Estimated by a model fitted to DFT

R-3m CaCN2(01-12) on P42/nmc HfO2(100) by ML-estimated r2SCAN+rVV10 -> W$_{sep}$ 2 J/m^2
cubic GeTe(110) grown on MgSiAs$_2$(100) by ML-estimated r2SCAN+rVV10 -> W$_{sep}$ 0.57 J/m^2